According to ML-r2SCAN+rVV10, a cubic SrTl(111)/trigonal GaPO4(10-12) junction, coincidence cell 2 (remark: this method failed a lab check) has a separation work of 2.54 J m-2.
According to ML-r2SCAN+rVV10, a cubic KZnF3(110)/rhombohedral CuInO2(11-20) junction (remark: this method failed a lab check) has a separation work of 1.04 J m-2.
According to ML-r2SCAN+rVV10, Fm-3m Au(110) on Immm RbO(011) (remark: this method failed a lab check) has a separation work of 0.62 J m-2.
According to ML-r2SCAN+rVV10, a tetragonal Nb3Si(110)/tetragonal CuGaS2(110) junction (remark: this method failed a lab check) has a separation work of 2.87 J m-2.
At the ML-r2SCAN+rVV10 level, a hexagonal TiSe(10-10)/cubic KBr(100) junction, coincidence cell 2 (remark: this method failed a lab check) shows a separation work of 0.21 J m-2.
According to ML-r2SCAN+rVV10, a tetragonal Ba3In2O6(001)/α-SrTa2O6(100) junction (remark: this method failed a lab check) has a separation work of 1.03 J m-2.
At the ML-r2SCAN+rVV10 level, an orthorhombic KCuO2(110)/hexagonal BaAgP(10-10) junction (remark: this method failed a lab check) shows a separation work of 0.60 J m-2.
At the ML-r2SCAN+rVV10 level, a tetragonal NbP(001)/half-Heusler YPtSb(100) junction (remark: this method failed a lab check) shows a separation work of 2.87 J m-2.
At the ML-r2SCAN+rVV10 level, P-6m2 WN(0001) on Pnnm FeSe2(001), fit 2 (remark: this method failed a lab check) shows a separation work of 3.31 J m-2.
At the ML-r2SCAN+rVV10 level, a cubic V3Sb(111)/orthorhombic ZrPtGe(001) junction (remark: this method failed a lab check) shows a separation work of 4.32 J m-2.
According to ML-r2SCAN+rVV10, a rhombohedral MoB2(10-14)/TiO2(101) [P4_2/mnm] junction (remark: this method failed a lab check) has a separation work of 1.85 J m-2.
According to ML-r2SCAN+rVV10, a cubic Tl2PtCl6(100)/SnSe(010) [Cmcm] junction (remark: this method failed a lab check) has a separation work of 0.25 J m-2.